63.9Ta2O5-26.2ZrO2-9.8GeO2 glass (mol%)
functional: ML-r2SCAN+rVV10
remark: a learned potential made the glass
elastic modulus (E): 95 GPa

Ge50Sn8Te42 glass
functional: ML-r2SCAN+rVV10
remark: a learned potential made the glass
elastic modulus (E): 35.8 GPa

46.8P2O5-32.3SiO2-14.5Al2O3-6.5TiO2 glass (mol%)
functional: ML-r2SCAN+rVV10
remark: a learned potential made the glass
elastic modulus (E): 60 GPa

amorphous Ga20Ti16Se64
functional: ML-r2SCAN+rVV10
remark: a learned potential made the glass
elastic modulus (E): 33.2 GPa

Si91H9 glass (2.188 g/cc)
functional: ML-r2SCAN+rVV10
remark: a learned potential made the glass
elastic modulus (E): 103 GPa

amorphous C59H25Si16 at 1.864 g/cm³
functional: ML-r2SCAN+rVV10
remark: a learned potential made the glass
elastic modulus (E): 106 GPa

Zr0.54Si0.36La0.1O0.837N0.742 glass
functional: ML-r2SCAN+rVV10
remark: a learned potential made the glass
elastic modulus (E): 133 GPa

61.2TiO2-29.5SiO2-9.3La2O3 glass (mol%)
functional: ML-r2SCAN+rVV10
remark: a learned potential made the glass
elastic modulus (E): 95 GPa

63.4ZrO2-27.3TiO2-9.3La2O3 glass (mol%)
functional: ML-r2SCAN+rVV10
remark: a learned potential made the glass
elastic modulus (E): 122 GPa

48.5SiO2-48.5MgO-3.1B2O3 glass (mol%)
functional: ML-r2SCAN+rVV10
remark: a learned potential made the glass
elastic modulus (E): 91 GPa

75.4Al2O3-24.6ZrO2 glass (mol%)
functional: ML-r2SCAN+rVV10
remark: a learned potential made the glass
elastic modulus (E): 157 GPa

Ge31Se26S43 glass
functional: ML-r2SCAN+rVV10
remark: a learned potential made the glass
elastic modulus (E): 14.6 GPa

Ga6Se81Te13 glass
functional: ML-r2SCAN+rVV10
remark: a learned potential made the glass
elastic modulus (E): 14.6 GPa

amorphous Sb62Te18S20
functional: ML-r2SCAN+rVV10
remark: a learned potential made the glass
elastic modulus (E): 25.5 GPa

amorphous Ni43Zr38Ge19 oxide
functional: ML-r2SCAN+rVV10
remark: a learned potential made the glass
elastic modulus (E): 114 GPa

62SiO2-38ZrO2 glass (mol%)
functional: ML-r2SCAN+rVV10
remark: a learned potential made the glass
elastic modulus (E): 76 GPa

Si19Ge8Se53Te20 glass
functional: ML-r2SCAN+rVV10
remark: a learned potential made the glass
elastic modulus (E): 13.5 GPa

B46N37H17 glass (2.448 g/cc)
functional: ML-r2SCAN+rVV10
remark: a learned potential made the glass
elastic modulus (E): 285 GPa

amorphous Cu74Te12Ta14
functional: ML-r2SCAN
remark: a learned potential made the glass; the modulus is about 15% above a fully relaxed glass's
elastic modulus (E): 76 GPa

46Bi2O3-33.6SiO2-20.4HfO2 glass (mol%)
functional: ML-r2SCAN+rVV10
remark: a learned potential made the glass
elastic modulus (E): 58 GPa

B31C54N15 glass (2.530 g/cc)
functional: ML-r2SCAN+rVV10
remark: a learned potential made the glass
elastic modulus (E): 322 GPa

non-crystalline Fe57P12Nb9Si22
functional: ML-r2SCAN
remark: a learned potential made the glass; the modulus is about 15% above a fully relaxed glass's
elastic modulus (E): 163 GPa

amorphous Sn15Ge15Se70
functional: ML-r2SCAN+rVV10
remark: a learned potential made the glass
elastic modulus (E): 17.0 GPa

amorphous In57Sn30Co13 oxide
functional: ML-r2SCAN+rVV10
remark: a learned potential made the glass
elastic modulus (E): 113 GPa

amorphous Zr59Ti18Ga11W12
functional: ML-r2SCAN
remark: a learned potential made the glass; the modulus is about 15% above a fully relaxed glass's
elastic modulus (E): 83 GPa

53La2O3-47Al2O3 glass (mol%)
functional: ML-r2SCAN+rVV10
remark: a learned potential made the glass
elastic modulus (E): 91 GPa

Sc39C61 glass (2.253 g/cc)
functional: ML-r2SCAN+rVV10
remark: a learned potential made the glass
elastic modulus (E): 159 GPa

B44N32H24 glass (2.630 g/cc)
functional: ML-r2SCAN+rVV10
remark: a learned potential made the glass
elastic modulus (E): 387 GPa

Si0.78Al0.22O0.42N0.98 glass
functional: ML-r2SCAN+rVV10
remark: a learned potential made the glass
elastic modulus (E): 207 GPa

Zr0.67Mg0.22Sr0.11O1.524N0.097 glass
functional: ML-r2SCAN+rVV10
remark: a learned potential made the glass
elastic modulus (E): 123 GPa

27.8K2O-34.7SiO2-26.4TiO2-11.1Al2O3 glass (mol%)
functional: ML-r2SCAN+rVV10
remark: a learned potential made the glass
elastic modulus (E): 42.7 GPa

36.1Nb2O5-63.9PbO glass (mol%)
functional: ML-r2SCAN+rVV10
remark: a learned potential made the glass
elastic modulus (E): 42.8 GPa